Approximate values from a learned model for known or invented materials

* BaMg₂(SbO₄)₂ (space group P2₁/c), point defect V_{Sb}, in the growth regime where the defect forms most readily: ML-r2SCAN with HSE06 band edges (remark: further charges may be stable) formation energy with the Fermi level at midgap 6.35 eV
* HfAlNi7B14Pt21 (space group C2/m), (40-1) surface: ML-DFT (r2SCAN) workfunction 5.09 eV
* P42/mnm MgF2(100) on P21/m MoTe2(001): ML-r2SCAN+rVV10 (remark: this method failed a lab check) ideal work of separation (W_sep) 0.22 J/m^2
* Zr6ScPt2C3N3 (space group Amm2): ML-DFT (r2SCAN) bulk resistivity at room temperature 38.6 μΩ·cm
* PbZrO3/Ba0.5Sr0.5TiO3 on BiScO3(001): an ML model of a dielectric-dependent hybrid + SOC (remark: this method failed a lab check) barrier height for holes going from PbZrO₃ to Ba₀.₅Sr₀.₅TiO₃ 0.52 eV
* BaGa(AlO3)F2 (space group P63/m), O on F's site: ML-hybrid DFT (HSE06) (remark: further charges may be stable) trap level Et − Ev (0/-) 2.28 eV
* Cu2BeO4 (space group I41/amd): ML-r2SCAN+U predicted E_gap 0.76 eV
* LaTi₆Al₂Bi₉O₃₂ (space group Cm): ML-G0W0 with spin-orbit coupling predicted E_gap 2.35 eV